CaY2Zn (space group P4/mmm, no. 123)
functional: ML-DFT (r2SCAN)
ΔHf: -0.13 eV per atom

Ge3(FeO3)(OH)3 (space group P6_3/m, no. 176)
functional: ML-hybrid DFT (HSE06)
high-frequency dielectric constant ε∞: 3.26

Sb(0001)/Ni2Si(210)
functional: ML-r2SCAN+rVV10
remark: this method failed a lab check
separation work: 1.30 J m-2

MgSnP2 (space group I-42d), Mg migration by the interstitial mechanism, charge: 2, path: the easiest
functional: ML-HSE06 on a learned potential's paths
migration energy: 0.82 eV

amorphous Si94Ta6 oxide
functional: ML-r2SCAN+rVV10
remark: a learned potential made the glass
tensile modulus: 67 GPa

junction between β-Al0.75In0.5Ga0.75O3 and β-Ga2O3, pseudomorphic on β-Al0.25Ga1.75O3(−201)
functional: an ML model of a dielectric-dependent hybrid+SOC
remark: this method failed a lab check
Ev(first layer) - Ev(second layer): 0.32 eV

Pb2OClF(001)/Er2O2Se(0001) interface
functional: ML-r2SCAN+rVV10 with HSE06 band edges
remark: 4f levels left out
Ev(film) - Ev(substrate): -2.18 eV

Ba2PdAl3 (space group P63/mmc), (30-38) surface
functional: ML-RPBE
RPBE ΔE_ads(*H): -0.39 eV

YBS3O12 (space group C2/c, no. 15), substitutional gadolinium on the yttrium site (Gd_Y), growth conditions giving the lowest defect formation energy
functional: ML-r2SCAN with HSE06 band edges
remark: further charges may be stable
defect formation enthalpy with the Fermi energy at midgap: -0.13 eV

Rb2VS3 (space group C2/m, no. 12), (1 1 -1)-oriented surface
functional: ML-r2SCAN+rVV10
valence band maximum below the vacuum level: 3.62 eV

AgMnAs2O7 (space group C2, no. 5)
functional: ML-r2SCAN+U+rVV10
remark: without LO-TO splitting
top zone-centre optical mode: 887 cm^-1

Ca4Tl4Fe6O19 (space group P2_12_12_1, no. 19), substitutional molybdenum on the iron site (Mo_Fe)
functional: ML-PBE0
remark: further charges may be stable
E(0/+) - E_VBM: 2.17 eV